Estimates, from a fitted model

# ML-estimated band-gap energy [electron volts]; ML-estimated CTE [10⁻⁶/K]
HfAs$_2$H$_6$O$_{10}$ 5.3 14.7
Li2ZnSiS4 4.0 10.7
H4 Mn1 3.7 19.9
NaIn$_{0.95}$Fe$_{0.05}$O$_2$ (space group #166) 3.2 14.6
B$_9$H$_4$S$_2$ 3.8 17.0
Ba2Ta2CuInSe8 1.3 13.1
In4LiNa11Se4Te8 2.0 24.0
MgSiN$_{1.98}$C$_{0.02}$ 5.6 4.3